Compound & Functional & Remark & Work of adhesion (W$_{ad}$) [J m⁻²] \\
\hline
bilayer Bi & ML-r2SCAN+rVV10 & this method failed a lab check & 0.37 \\
bilayer HfZrS$_{6}$ & ML-r2SCAN+rVV10 & this method failed a lab check & 0.32 \\
bilayer VPS$_{3}$ & ML-r2SCAN+rVV10 & this method failed a lab check & 0.26 \\
2L-TaSe$_{2}$Br$_{2}$ (SG 12) & ML-r2SCAN+rVV10 & this method failed a lab check & 0.23 \\
bilayer InGeS$_{3}$ & ML-r2SCAN+rVV10 & this method failed a lab check & 0.25 \\
bilayer HfBr2 & ML-r2SCAN+rVV10 & this method failed a lab check & 0.26 \\
bilayer FeI2 & ML-r2SCAN+rVV10 & this method failed a lab check & 0.22 \\
bilayer SiAs & ML-r2SCAN+rVV10 & this method failed a lab check & 0.26 \\
bilayer Zr$_{2}$SiAsTe$_{2}$ & ML-r2SCAN+rVV10 & this method failed a lab check & 0.41 \\
Tl bilayer & ML-r2SCAN+rVV10 & this method failed a lab check & 0.40 \\
bilayer HfTaTe & ML-r2SCAN+rVV10 & this method failed a lab check & 0.43 \\
bilayer SrMgP2Se6 & ML-r2SCAN+rVV10 & this method failed a lab check & 0.24 \\
bilayer Nb2MoS6 & ML-r2SCAN+rVV10 & this method failed a lab check & 0.37 \\
bilayer BaSbSe$_{2}$F & ML-r2SCAN+rVV10 & this method failed a lab check & 0.33 \\
bilayer Al2Ge4O11 & ML-r2SCAN+rVV10 & this method failed a lab check & 0.33 \\
bilayer FeOI & ML-r2SCAN+rVV10 & this method failed a lab check & 0.26 \\